Surrogate-model predictions for real and hypothetical materials:

Q: What does ML-DFT (r2SCAN) give for the (10-12) surface of Ba3ZnAs2O9 in P63/mmc (from the bulk band edges)?
A: The CBM depth below vacuum is 2.4 eV.

Task: estimate the ML-DFT (r2SCAN) result for a (010)-oriented surface of Ce2O2(O2) in C2/m, no. 12 (from the bulk band edges).
Answer: CBM depth below vacuum 3.8 eV